{"compound": "monoclinic hafnium triselenide (001)/cubic strontium sulfide (100)", "method": "ML-r2SCAN+rVV10 with HSE06 band edges", "E_v(film) - E_v(substrate) [eV]": -0.14}
{"compound": "cubic silver oxide (100)/t-ZrO2(101)", "method": "ML-r2SCAN+rVV10 with HSE06 band edges", "E_v(film) - E_v(substrate) [eV]": 1.53}
{"compound": "Pnma PbCl2(101) on F-43m InP(110)", "method": "ML-r2SCAN+rVV10 with HSE06 band edges", "E_v(film) - E_v(substrate) [eV]": -2.29}
{"compound": "hexagonal lanthanum fluoride selenide (10-10)/tetragonal tin monoxide (001), coincidence cell 2", "method": "ML-r2SCAN+rVV10 with HSE06 band edges", "E_v(film) - E_v(substrate) [eV]": -1.15}